Please note that all values here are machine-learned estimates of the indicated method's results, not actual calculations or measurements. Some random noise has been added.

The value we adopt for the ML-r2SCAN+rVV10 interfacial work of separation of a layer of K(110) on a substrate of Ta-ended tungsten carbide-type TaN(0001) with B at a coverage of 2.00 ML sandwiched between them (remark: this method has passed no lab check, and failed one on pairs that react) is about 1.4 J/m2.
[ML-HSE06] The pairwise binding energy for the product of Cr at an interstitial site falling into a vacant lattice site in silicon (remark: all defects neutral) is 3.0 eV.
The ML-HSE06 data give the interstitial trapping energy for one Sc atom in an interstitial position held at the vacancy-dopant cluster InV in silicon (remark: all defects neutral) as about 2.5 eV.
The ML-HSE06 number for the interstitial detachment energy (cost of moving the added interstitial far from the cluster, all species neutral) of an extra Cl atom between lattice sites attached to the NV complex in germanium is 3.34 eV.
Applied to the first-neighbour pair formed by H occupying one O site and Si on the O sublattice in In2O3 (Ia-3), ML-HSE06 gives the complex binding energy (sum of the two neutral formation energies minus that of the neutral pair) as 0.09 eV.
According to ML-HSE06, the binding energy (separated minus paired, all defects neutral) for P occupying one As site as a nearest neighbour of the Sb_Al substitutional defect in zinc-blende AlAs equals about 0.6 eV.
System: As on the Si sublattice at the plane of contact between CuTe and Si(110) (remark: an idealized interface); functional: ML-r2SCAN; segregation energy: -1.14 eV.
The ML-r2SCAN data give the interface segregation energy (referenced to the dopant inside the semiconductor, negative if the best interface site attracts it) for the Al_i defect at the Cu2As (relaxed from COD 1527863)/Si(001) interface (remark: an idealized interface) as about -2.30 eV.
With ML-r2SCAN+rVV10, the relaxed interfacial work of separation for the Na(110)/B-ended aluminium diboride-type TiB2(0001) boundary decorated with a sheet density of 2.8e14 F atoms per cm² (remark: this method has passed no lab check, and failed one on pairs that react) is 2.1 J/m².
For a system consisting of the Pt interstitial at the plane of contact between Zn (hcp) and Si(110) (remark: an idealized interface), the ML-r2SCAN segregation energy (negative when the best interface site is more stable than a site inside the semiconductor) is about -2.2 eV.
Entry for one Nb atom in an interstitial position and Te on the O sublattice side by side in litharge-type SnO (remark: all defects neutral): ML-HSE06 defect-defect binding energy = -0.6 eV.
For the Nb(110)-on-LiF(110) (rock salt structure) interface carrying 7.5e14 atoms/cm² of O (remark: this method failed a lab check: a work of adhesion's change between two substrates), ML-r2SCAN+rVV10 gives the relaxed separation work (lower of the values for leaving the impurity on the film or on the substrate) as 0.7 J/m2.
Using ML-HSE06, we find that the pairing energy (isolated neutral defects minus neutral pair, positive if bound) for a pair of adjacent defects in monoclinic HfO2 comprising substitutional Ru on the Hf site and one La atom in place of a host Hf atom is 0.7 eV.
For the defect binding energy (pair and separate parts all uncharged, positive means bound) of one Ni atom in an interstitial position as a nearest neighbour of the Ba-on-Sc substitution in Sc2O3 (Ia-3), ML-HSE06 yields 4.80 eV.
Property: defect-pair binding energy; system: the first-neighbour pair formed by an interstitial vanadium atom and As on the Si sublattice in Si (Fd-3m) (remark: all defects neutral); ML-HSE06 value: 0.7 eV.
The ML-HSE06 binding energy (cost of moving the two defects far apart, all species neutral) for a pair of adjacent defects in germanium comprising the C_i defect and substitutional Sb is 0.8 eV.
Based on ML-r2SCAN, the dopant segregation energy (positive if the dopant prefers the semiconductor interior to every interface site) for an interface between Sc (hcp) and SiGe(001) containing one Na atom in an interstitial position (remark: an idealized interface) is estimated at -1.64 eV.
